Estimated by a model fitted to DFT

We ran ML-estimated HSE06 on the complex formed by Si-site Na and Si-site Zn (Na_Si–Zn_Si) in alpha-quartz O2Si (space group P3_221) (remark: shallow levels aren't counted) and found that its transition level below conduction band (-2/-3) is 3.55 eV.
We ran ML-HSE06 on a vacancy of Zn next to interstitial Co in zinc-blende ZnSe (space group F-43m) (remark: shallow levels aren't counted) and found that its transition level below conduction band (+1/0) is 2.25 eV.
We ran ML-estimated HSE06 on the complex formed by O-site N and interstitial Ni (N_O–Ni_i) in cubic O3Sc2 (remark: shallow levels aren't counted) and found that its transition level below conduction band (+3/+2) is 4.46 eV.
When the complex formed by O-site N and interstitial C (N_O–C_i) in OZn is calculated with ML-HSE06 (remark: shallow levels aren't counted), the transition level below conduction band (+2/+1) is 2.19 eV.
When the complex formed by Al-site Be and O-site N (Be_Al–N_O) in corundum (Al2O3) is calculated with estimated HSE06 (remark: shallow levels aren't counted), the transition level below conduction band (0/-1) is 5.89 eV.
When the complex formed by Ga-site Na and O-site S (Na_Ga–S_O) in monoclinic Ga2O3 is calculated with estimated HSE06 (remark: shallow levels aren't counted), the transition level below conduction band (0/-2) is 1.69 eV.
We ran ML-HSE06 on Ge on Ga's site next to S on P's site in zinc-blende GaP (space group F-43m) (remark: shallow levels aren't counted) and found that its transition level below conduction band (+2/0) is 0.44 eV.
We ran estimated HSE06 on B on Si's site next to Pt on Si's site in 4H-SiC (space group P63mc) (remark: shallow levels aren't counted) and found that its transition level below conduction band (0/-1) is 2.31 eV.
We ran ML-predicted HSE06 on the complex formed by Zn-site Al and In-site P (Al_Zn–P_In) in GaInO4Zn (space group P2/m) (compositionally ordered alloy) (remark: shallow levels aren't counted) and found that its transition level below conduction band (+3/+1) is 0.45 eV.
When S on O's site next to interstitial Mn in cubic Y2O3 (space group Ia-3) is calculated with surrogate HSE06 (remark: shallow levels aren't counted), the transition level below conduction band (+5/+3) is 4.76 eV.
We ran estimated HSE06 on the complex formed by Al-site Na and N-site S (Na_Al–S_N) in AlN (remark: shallow levels aren't counted) and found that its transition level below conduction band (0/-1) is 4.31 eV.
We ran ML-estimated HSE06 on the complex formed by Hf-site Cu and Hf-site La (Cu_Hf–La_Hf) in HfO2 (space group Pca2_1) (remark: shallow levels aren't counted) and found that its transition level below conduction band (+1/0) is 5.5 eV.
When the complex formed by Hf-site Nb and Si-site P (Nb_Hf–P_Si) in hafnon (HfO4Si) is calculated with ML-estimated HSE06 (remark: shallow levels aren't counted), the transition level below conduction band (0/-2) is 1.44 eV.
When B on Zr's site next to interstitial Zr in HfZrO4 (space group Pc) (an ordered alloy) is calculated with ML-predicted HSE06 (remark: shallow levels aren't counted), the transition level below conduction band (-1/-2) is 0.36 eV.
When the complex formed by S-site O and W-site Y (O_S–Y_W) in 2H-S2W (space group P6_3/mmc) is calculated with ML-estimated HSE06 (remark: shallow levels aren't counted), the transition level below conduction band (-1/-2) is 0.68 eV.
When Y on Ti's site next to interstitial K in anatase TiO2 (space group I41/amd) is calculated with ML-HSE06 (remark: shallow levels aren't counted), the transition level below conduction band (+1/0) is 2.76 eV.